Estimated by a model fitted to DFT

A defect pair of Hf-site Re and Hf-site Sc in orthorhombic HfO2 (hafnium oxide) (Pca21, #29) was studied in ML-estimated HSE06 (remark: shallow levels aren't counted), where its (4−/5−) charge transition level above the VBM equals 5.64 eV.

A defect pair of Zn-site Y and the F interstitial in zincite (ZnO) was studied in ML-predicted HSE06, where its E_bind for Fermi energy at mid-gap (energy cost of separating the pair) equals 1.04 eV.

A defect pair of Au at a substitutional site and Au at a substitutional site in Si-I was studied in surrogate HSE06 (remark: shallow levels aren't counted), where its (−/2−) charge transition level below the CBM equals 0.16 eV.

Within ML-predicted HSE06, a defect pair of Al-site Ga and Al-site Nb in wurtzite AlN (P63mc, #186) is found to have an E_bind for Ga(Al)⁰ + Nb(Al)⁺ ⇌ (Ga(Al)-Nb(Al))⁺ (energy cost of separating the pair) of 0.03 eV.

Within ML-estimated HSE06, O migration by the vacancy mechanism in Si3N4 (P63/m) (β-phase, on N's site, paired with a vacancy of N, charge 0) is found to have a migration barrier of 5.34 eV.

N on C's site next to O on C's site in C (Fd-3m) was studied in surrogate HSE06, where its E_bind for N(C)⁰ + O(C)⁻ ⇌ (N(C)-O(C))⁻ (energy cost of separating the pair) equals 4.43 eV.

H diffusing interstitially in rhombohedral LaAlO3 (lanthanum aluminum oxide) (R-3c, #167) (rhombohedral, 1+ charge state) was studied in ML-predicted r2SCAN, where its migration barrier equals 0.51 eV.

A defect pair of Si-site As and the C interstitial in zincblende SiGe (ordered arrangement of the alloy atoms) was studied in ML-HSE06 (remark: shallow levels aren't counted), where its (+/0) charge transition level above the VBM equals 0.51 eV.